Estimated by a model fitted to DFT

ZnSe, Zn-site Mo paired with Fe at an interstitial site
functional: ML-HSE06
remark: shallow levels aren't counted
charge-state transition level (0/-1) referenced to the VBM: 2.32 eV

h-BN (space group P63/mmc), Ca on B's site next to interstitial Li
functional: ML-predicted HSE06
remark: shallow levels aren't counted
charge-state transition level (+2/+1) referenced to the VBM: 0.11 eV

beta-Si₃N₄, N-site C paired with Si-site Sc
functional: ML-HSE06
remark: shallow levels aren't counted
charge-state transition level (0/-1) referenced to the VBM: 2.03 eV

ordered Hf₀.₅Zr₀.₅O₂ (space group Pc, #7), Zr-site La paired with Hf-site Lu, alloy in an ordered configuration
functional: surrogate HSE06
remark: shallow levels aren't counted
charge-state transition level (0/-2) referenced to the VBM: 1.11 eV

α-quartz GeO2 (space group P3121), Ti on Ge's site next to Y on Ge's site
functional: surrogate HSE06
remark: shallow levels aren't counted
charge-state transition level (0/-1) referenced to the VBM: 2.07 eV

bixbyite In2O3 (space group Ia-3), Ca on In's site next to Ge on In's site
functional: surrogate HSE06
remark: shallow levels aren't counted
charge-state transition level (+1/0) referenced to the VBM: 0.47 eV

α-quartz SiO₂ (space group P3₂21, #154), Na at an interstitial site paired with interstitial O
functional: surrogate HSE06
remark: shallow levels aren't counted
charge-state transition level (0/-1) referenced to the VBM: 3.26 eV

baddeleyite-type HfO₂, Hf-site P paired with O-site S
functional: ML-HSE06
remark: shallow levels aren't counted
charge-state transition level (+7/+5) referenced to the VBM: 0.58 eV

Si, Cr at an interstitial site paired with vanadium at an interstitial site
functional: ML-HSE06
remark: shallow levels aren't counted
charge-state transition level (+2/+1) referenced to the VBM: 0.28 eV

monoclinic ZrO₂ (space group P2₁/c, #14), Zr-site La paired with Na at an interstitial site
functional: ML-predicted HSE06
remark: shallow levels aren't counted
charge-state transition level (+2/+1) referenced to the VBM: 0.27 eV

alpha-BeO, Be-site C paired with Be-site Y
functional: ML-estimated HSE06
remark: shallow levels aren't counted
charge-state transition level (-3/-5) referenced to the VBM: 9.24 eV

beta-SiC, C-site S paired with C-site vanadium
functional: ML-estimated HSE06
remark: shallow levels aren't counted
charge-state transition level (+2/+1) referenced to the VBM: 1.95 eV

monoclinic Ga₂O₃, Ga-site Li paired with Cu at an interstitial site
functional: ML-HSE06
remark: shallow levels aren't counted
charge-state transition level (+2/+1) referenced to the VBM: 0.38 eV

alpha-Al2O3 (space group R-3c), Ge on Al's site next to Li on Al's site
functional: ML-estimated HSE06
remark: shallow levels aren't counted
charge-state transition level (+1/0) referenced to the VBM: 0.85 eV

GaSb, Sb-site As paired with Ga-site Na
functional: surrogate HSE06
remark: shallow levels aren't counted
charge-state transition level (0/-1) referenced to the VBM: 0.09 eV

AlN, Al-site Ge paired with Al-site Na
functional: surrogate HSE06
remark: shallow levels aren't counted
charge-state transition level (+1/0) referenced to the VBM: 0.76 eV

wurtzite GaN (space group P63mc), interstitial Li next to interstitial N
functional: ML-HSE06
remark: shallow levels aren't counted
charge-state transition level (+2/+1) referenced to the VBM: 1.11 eV

sinoite (Si₂N₂O), Si-site vacancy paired with Co at an interstitial site
functional: ML-HSE06
remark: shallow levels aren't counted
charge-state transition level (0/-1) referenced to the VBM: 2.31 eV

ZnO, Zn-site Nb paired with interstitial Zn
functional: surrogate HSE06
remark: shallow levels aren't counted
charge-state transition level (+5/+4) referenced to the VBM: 0.86 eV

InGaZnO₄ (space group P2/m, #10), In-site La paired with Zn-site Mn, alloy in an ordered configuration
functional: ML-estimated HSE06
remark: shallow levels aren't counted
charge-state transition level (+1/0) referenced to the VBM: 1.28 eV

HfSiO4 (space group I41/amd), Mg on Hf's site next to Na on Hf's site
functional: ML-HSE06
remark: shallow levels aren't counted
charge-state transition level (-4/-5) referenced to the VBM: 2.65 eV

cubic Y₂O₃ (space group Ia3̄, #206), Y-site Ge paired with Y-site Nb
functional: estimated HSE06
remark: shallow levels aren't counted
charge-state transition level (+1/0) referenced to the VBM: 3.79 eV

rutile SnO2 (space group P42/mnm), Be on Sn's site next to K on Sn's site
functional: ML-estimated HSE06
remark: shallow levels aren't counted
charge-state transition level (-3/-4) referenced to the VBM: 2.7 eV

tetragonal SrTiO₃ (space group I4/mcm, #140), Ti-site Ga paired with Ti-site In
functional: ML-predicted HSE06
remark: shallow levels aren't counted
charge-state transition level (0/-2) referenced to the VBM: 0.52 eV